Estimates, from a fitted model

ML-estimated bulk modulus [GPa]:
Pr4N2O3: 116
Al$_{8}$Ga$_{4}$La: 80
Ni$_{5}$Mn$_{2}$Lu$_{2}$O$_{12}$: 183
CoNb$_{3}$C$_{2}$: 250
Ba$_{3}$Nb$_{0.92}$As$_{0.08}$WO$_{8.5}$: 84
PdZn$_{2}$O$_{4}$: 172
Ga4GeSe3: 42.4
Er$_{2}$As$_{1.715}$P$_{0.035}$Se$_{1.19}$: 79
CrNiB: 241
NaMgZn2F7: 73
GaTi$_{2}$NaSe$_{6}$: 30.2
YHS2: 40.4
CeHo3GeS8: 72
Ca0.99Eu0.01Fe2As2 (I4/mmm): 61
GaSc$_{3}$O: 109
LaIn5Fe14Ni2Rh: 119